compound & theory & remark & Schottky barrier height for electrons [eV] \\
\hline
Mo3Ge/AlN(000-1) Schottky junction & ML-r2SCAN with HSE06 band edges & this method failed a lab check & 2.61 \\
V4As3/ZnO(000-1) Schottky junction & ML-r2SCAN with HSE06 band edges & this method failed a lab check & 0.02 \\
Rh/AlN(000-1) Schottky junction & ML-r2SCAN with HSE06 band edges & this method failed a lab check & 3.23 \\
CoAl/ZnTe(110) Schottky junction & ML-r2SCAN with HSE06 band edges & this method failed a lab check & 1.02 \\